Working with NdAl0.8Si1.2? Remember its ML-estimated volume resistivity is 29 μΩ-cm.